Task: estimate the ML-HSE06 result for Na<sub>2</sub>Li<sub>2</sub>ThTe<sub>4</sub> [C2/m, #12].
Answer: estimated min. direct gap (incl. SOC) 1.86 eV

Q: What does ML-HSE06+D3 give for AgGeNbO5 [C2/c]?
A: The estimated smallest direct band-gap energy E<sub>g</sub>,dir is 3.42 eV.